| compound | symmetry | method | static relative permittivity |
|---|---|---|---|
| PbY2Te4 | No. 62 | ML-r2SCAN+rVV10 | 36.8 |
| C15H11N3O4S | No. 4 | ML-r2SCAN and r2SCAN+rVV10 | 4.12 |